Learned estimates of DFT results for possibly hypothetical materials (not first-principles results).

Calculations on Ni–Co–P metallic glass (53 at.% Ni, 23 at.% Co and 24 at.% P) with ML-r2SCAN (remark: a learned potential made the glass) yield a ρ of 8.0 g/cm3.
With ML-r2SCAN+rVV10, we obtain for Tm6YP3S6 [P1] a direction-averaged phonon thermal conductivity of the isotopically pure crystal at 300 K from the Boltzmann transport equation with r2SCAN of 6 W/(m K).
With ML-r2SCAN+rVV10 with HSE06 band edges, we obtain for an orthorhombic CuSe2(010) contact on monoclinic Y2MoO6(110) (remark: this method failed a lab check) a barrier height ΦBn of 0.8 eV.
With ML-r2SCAN, we obtain for the (0001) surface of ZnMnCaP2 [P3m1] an ionization energy of 4.6 eV.
Calculations on a tetragonal TiAl(101) contact on orthorhombic Ba3GeO(010) with ML-r2SCAN+rVV10 with HSE06 band edges (remark: this method failed a lab check) yield a barrier height ΦBn of 0.6 eV.
Calculations on K_Ba in HfBaSe3 [P21/c] with ML-r2SCAN+rVV10 with HSE06 band edges (remark: further charges may be stable) yield a charge-state transition level (+1/0) referenced to the VBM of 0.0 eV.
Calculations on Sr3GeN3 [P4/mmm] with ML-r2SCAN yield a bulk modulus B of 74 GPa.
Calculations on Sn migration by the interstitial mechanism in Dy2Sn2O7 [Fd-3m] (charge: 1, path: the easiest) with ML-r2SCAN on a learned potential's paths yield an activation barrier for hopping of 1.5 eV.
With ML-HSE06, we obtain for Ge2NbO6 [C2/m] an estimated bandgap of 1.8 eV.
With ML-HSE06, we obtain for Zr_Ga in ZrGa2CaN4 [I-42m] (remark: further charges may be stable) a charge-state transition level (+1/0) referenced to the VBM of 3.1 eV.
Calculations on the (010) surface of SnBr2Cl [C2/m] with ML-r2SCAN+rVV10 yield an ionization energy of 7.1 eV.
Calculations on amorphous Hf85Ni15 oxide with ML-r2SCAN+rVV10 (remark: a learned potential made the glass) yield a ρ of 9.3 g/cm3.